According to ML-DFT (r2SCAN), Ni3Al on amorphous SiO2 (remark: a learned potential made the glass) has a W_sep (unrelaxed) of 0.72 J/m2.
At the ML-r2SCAN+rVV10 with HSE06 band edges level, the TiSi₂ (010) (Cmcm)/KO (110) interface (remark: this method failed a lab check) shows a Schottky barrier to the conduction band of 1.99 eV.